Estimates for ideal, clean interfaces

We ran ML-r2SCAN+rVV10 on P63/mmc Pt2B(0001) on P42/mnm CrO2(100) and found that its work of interfacial separation is 1.5 J/m^2.
When Pm-3m PdCu3(110) on C2/m CuAl(11-2) is calculated with ML-r2SCAN+rVV10, the work of interfacial separation is 3.52 J/m^2.
We ran ML-r2SCAN+rVV10 on Ba3P4 (110) with a CrN (100) overlayer and found that its work of interfacial separation is 1.03 J/m^2.
When Pm-3m BaZrO3(100) on P-4m2 InGaP2(100) [zincblende (110)] is calculated with ML-r2SCAN+rVV10, the work of interfacial separation is 0.77 J/m^2.
We ran ML-r2SCAN+rVV10 on NbP (001) with a Fe3Al2Si4 (010) overlayer and found that its work of interfacial separation is 3.66 J/m^2.
When Cd (0001) on top of NbSi2 (0001) is calculated with ML-r2SCAN+rVV10 (remark: this method has passed no lab check, and failed one on pairs that react), the work of separation (WoS) is 1.88 J/m^2.
When LaGa2 (0001) with a Ni3Sn4 (001) overlayer is calculated with ML-r2SCAN+rVV10, the work of interfacial separation is 2.37 J/m^2.
We ran ML-r2SCAN+rVV10 on InN (0001)A with a NbAs (101) overlayer (remark: this method failed a lab check: work of separation) and found that its work of interfacial separation is 3.19 J/m^2.